# Surrogate-model predictions for materials that may not exist

formula & symmetry & system & functional & remark & result \\
\hline
Sr3PbO4 & P-1 & - & ML-r2SCAN shifted to the HSE06 gap + SOC & - & threshold energy for direct absorption of 10 per micrometer 3.60 eV \\
LiEuF4 & I41/a & at 300 K & ML-DFT-r2SCAN & - & lattice thermal conductivity along the c axis 4.5 W/(m·K) \\
CaB3IF12 & Cmm2 & - & ML-DFT-r2SCAN & - & volume per atom 15.3 A^3/atom \\
a-Co0.83Cr0.03B0.14 & - & - & ML-DFT-r2SCAN & a learned potential made the glass & mean bond distance 2.439 Å \\
Ta14AuS2 & P-62m & - & ML-DFT-r2SCAN & - & real part of the relative permittivity at 633 nm 2.7 \\
Ag2CdGeS2Se2 & C2 & - & ML-r2SCAN+rVV10 shifted to the HSE06 gap & - & coefficient of direct absorption for 589 nm light 6.4 per μm \\
cadmium metavanadate & C2/c & - & ML-r2SCAN shifted to the HSE06 gap & - & 589 nm birefringence 0.155 \\
Ag2ZnSiSe4 & Pmn21 & - & ML-DFT-r2SCAN & - & transverse sound velocity 1.76 km s⁻¹ \\
Ca4In2GeTe3S5 & P4/nnc & - & ML-r2SCAN+rVV10 and r2SCAN & - & average LO phonon energy 24.3 meV \\
Cs2KRb3Mg3F12 & C2/m & - & ML-r2SCAN shifted to the HSE06 gap & - & real refractive index (589 nm) 1.46 \\
CuInSe2(110) (I-42d) covered by HfO2(110) (Pca21) & - & - & ML-r2SCAN+rVV10 & - & interfacial dipole shift -1.38 eV \\
CrBAsCa & Pmc21 & - & ML-DFT-r2SCAN & - & density of states at the Fermi energy 0.143 per eV per atom \\